Estimates, from a fitted model

For each compound: ML-estimated volume per atom [Å³ per atom]; ML-estimated highest phonon frequency [cm-1]; ML-estimated formation enthalpy [eV/at.]; ML-estimated rigidity modulus [GPa]; ML-estimated bulk modulus B [GPa]
Te₆H₄IClO | 23.6, 1531, -0.27, 9.1, 18.9
KZnRhF₆ (space group Fd3̄m, No. 227) | 13.98, 604, -2.39, 24.7, 56
TcSbOF₁₀ (space group P2, No. 3) | 14.93, 1008, -2.09, 8.0, 12.2
H₉PdV₃SClO | 10.62, 2188, -0.57, 21.0, 37.3
Eu₆Sn₁₆Au₇ | 25.2, 169, -0.55, 21.8, 65
CaBa₃Se₂O₉ | 15.69, 823, -2.43, 39.1, 73
FeBaBO₄ | 13.35, 1316, -2.59, 35.7, 86
Gd₃InO | 22.7, 317, -1.55, 46.1, 82
ZnAlF5 | 11.28, 687, -3.35, 45.0, 76
CoH2Pb2I3O2 | 22.8, 1587, -0.81, 10.2, 22.5
C₃H₆Dy₄O₃ | 10.79, 2322, -1.46, 49.4, 87
RbH₂C₄N₃O | 13.93, 3213, -0.14, 4.97, 11.3
Cu₂Ge₂La₅ | 27.5, 173, -0.56, 20.9, 51
CeAs₂H₂O₆ | 13.51, 1838, -1.88, 22.0, 44.3
MgAs₂F₁₂ | 13.46, 796, -2.54, 11.6, 16.0
NaNb4Tl3Sb2O17 | 14.85, 930, -2.18, 41.1, 78
InGaNi₀.₀₂Zn₁.₉₈O₅ | 11.78, 662, -1.97, 55, 167
AsGeO₃ | 14.77, 862, -1.57, 22.7, 28.8
AgCsSe3Sn | 32.3, 241, -0.69, 9.2, 17.5
K3NaNd4Te8 | 35.9, 156, -1.56, 16.5, 27.7
Y₃InN | 22.0, 390, -1.12, 69, 94
NaEuSrGe₃O₉ | 13.89, 883, -2.51, 40.6, 91
K2ZnMoO4 | 15.80, 787, -1.95, 25.8, 57
Ga₁₃Ir | 17.57, 238, -0.17, 37.5, 77